Neural-network predictions for materials that may not exist (not first-principles results).

Compound & Symmetry & Functional & Remark & Predicted smallest same-k valence-to-conduction gap with SOC [eV] \\
\hline
monoclinic B1 Rb2 S3 Tl1 & No. 11 & ML-r2SCAN+rVV10 & - & 2.6 \\
cubic Ag6 I8 Ra1 & No. 225 & ML-r2SCAN+rVV10 & - & 1.9 \\
triclinic C$_{30}$H$_{28}$Cl$_2$K$_4$O$_2$Pt & No. 2 & ML-HSE06 & - & 3.5 \\
hexagonal As1 La3 Te3 & No. 176 & ML-r2SCAN+rVV10 & - & 0.6 \\
monoclinic Hf1 Mg1 Na2 Te4 & No. 10 & ML-r2SCAN+rVV10 & - & 0.3 \\
monoclinic Mn2 O10 Se3 & No. 15 & ML-GW (G₀W₀@r2SCAN) & - & 3.1 \\
monoclinic As3 Nb1 O8 & No. 7 & ML-HSE06 & - & 4.0 \\
hexagonal As1 P1 Rb2 Zn2 & No. 187 & ML-r2SCAN+rVV10 & - & 0.8 \\
TlSr2Al2F11 & I4/mmm & ML-r²SCAN & - & 6.1 \\
monoclinic Ba4 Ca3 Sr8 Te15 & No. 5 & ML-r2SCAN+rVV10 & - & 1.9 \\
monoclinic In1 K1 Sb1 & No. 12 & ML-r2SCAN+rVV10 & - & 0.5 \\
monoclinic I1 K2 Na3 O6 & No. 12 & ML-HSE06 & - & 3.9 \\
tetragonal Na1 Nd5 Se8 & No. 82 & ML-r2SCAN+rVV10 & 4f levels left out & 1.8 \\
monoclinic Br2 Ca1 H6 N2 & No. 12 & ML-r2SCAN+rVV10 & - & 5.0 \\
rhombohedral Br2 Li1 Tl1 & No. 166 & ML-HSE06 & - & 3.6 \\
orthorhombic Al1 Cl7 Tl4 & No. 63 & ML-HSE06 & - & 4.1 \\